Surrogate-model predictions

- Pbcn AlTaO4(010) on I41/amd SrCu2O2(100): surrogate r²SCAN+rVV10 work of separation 1.23 J/m²
- Ti₂Se(110) [Pnnm]/Na₂Se(110) [Fm-3m] interface: surrogate r²SCAN+rVV10 (remark: this method failed a lab check: work of separation) work of separation 1.06 J/m²
- Mo₂GaC(0001) [P6₃/mmc]/Ba₄As₂O(101) [I4/mmm] interface: surrogate r²SCAN+rVV10 (remark: this method failed a lab check: work of separation) work of separation 1.72 J/m²
- LiH(100) [Fm-3m]/MgAl₂O₄(100) [Fd-3m] interface: surrogate r²SCAN+rVV10 work of separation 1.17 J/m²
- CuAl(10-1) [C2/m]/NbRu(111) [P4/mmm] interface: surrogate r²SCAN+rVV10 work of separation 4.59 J/m²
- P4/mmm FePd(101) on Pnma LaGaO3(110): surrogate r²SCAN+rVV10 (remark: this method failed a lab check: work of separation) work of separation 1.21 J/m²
- Pnma NiGe(011) on Im-3m Na(100): surrogate r²SCAN+rVV10 work of separation 1.42 J/m²
- I4/mmm NbPd3(001) on R-3 YI3(0001): surrogate r²SCAN+rVV10 (remark: this method failed a lab check: work of separation) work of separation 0.65 J/m²